Calculated results with some random noise added

Q: What does approximate HSE06 give for S on O's site next to interstitial N in monoclinic HfO2 (remark: S_O–N_i(+1) can rearrange into a lower defect; S_O–N_i(-1) can rearrange into a lower defect; S_O–N_i can rearrange into a lower defect; a level of S_O–N_i may be missing)?
A: The CBM-referenced depth of ε(+1/-1) is 2.82 eV.

Task: estimate the approximate HSE06 result for a Nb atom occupying a Zr site in monoclinic ZrO2.
Answer: depth of the +1/0 level below the CBM 1.47 eV